Estimates, from a fitted model

For each compound: ML-estimated band gap [electronvolts]; ML-estimated ε_∞; ML-estimated bulk modulus [GPa]; ML-estimated highest Γ-point phonon frequency [cm⁻¹]; ML-estimated formation energy [eV/atom]
NiMnSO is 1.61 7.1 86 538 -1.14
HoPrO<sub>3</sub> is 5.28 4.21 151 601 -3.83
Ge<sub>0.51</sub>Sn<sub>0.49</sub>S (Pnma) is 1.38 11.7 39.3 315 -0.46
Li<sub>4.7</sub>Fe<sub>0.3</sub>SeO<sub>6</sub> is 3.16 2.91 70 824 -1.88
Ba2FeInSe5 is 1.13 6.9 38.8 250 -1.35
GeTe0.03Se1.97 is 2.20 6.4 18.8 316 -0.33
Ge1 Se4 Sr1 Zn1 is 2.45 5.9 35.4 301 -1.06
Mg3Sb0.8Bi1.2 is 0.16 14.7 40.8 243 -0.40
Hf0.22Ti0.78Se2 is 0.10 14.8 40.2 292 -1.26
BPS<sub>3.8</sub>Se<sub>0.2</sub> is 2.99 4.55 15.4 808 -0.40
Tl<sub>2</sub>SnAs<sub>1.9</sub>Sb<sub>0.1</sub>S<sub>6</sub> is 1.70 7.5 24.3 373 -0.35
Eu<sub>0.23</sub>Ca<sub>0.77</sub>Se is 2.68 5.2 53 194 -2.30
Sr<sub>2</sub>BiFe<sub>0.08</sub>Cr<sub>0.92</sub>O<sub>6</sub> is 1.46 4.22 67 838 -2.38
Ce<sub>0.2</sub>Tb<sub>0.8</sub>SbO<sub>4</sub> is 3.74 3.75 156 760 -2.69
TaYNO<sub>2</sub> is 1.69 6.4 196 753 -2.77
Al<sub>6</sub>Be<sub>9</sub>Mg<sub>2</sub>Si<sub>2</sub>As<sub>16</sub> is 1.64 8.9 75 550 -0.40
SnSmCsSe<sub>4</sub> (P2<sub>1</sub>2<sub>1</sub>2<sub>1</sub>) is 1.96 5.5 19.3 249 -1.34
ZnNa<sub>3</sub>NF<sub>4</sub>O<sub>3</sub> (Pnma) is 4.39 1.99 38.9 1235 -1.97
AlAsIn0.2O3.8 is 4.85 2.75 55 1009 -2.29
PtNa<sub>2</sub>I<sub>6</sub> is 1.30 5.4 15.3 191 -0.71
Mg<sub>2</sub>Ge<sub>0.5</sub>Si<sub>0.5</sub> is 0.75 13.7 54 280 -0.30
EuHgSiS4 is 2.47 5.5 43.3 517 -1.22
NbSb<sub>9</sub>O<sub>25</sub> is 3.67 4.07 129 931 -1.63
MgLiNaO<sub>2</sub> (P-3m1) is 5.81 2.72 84 564 -2.33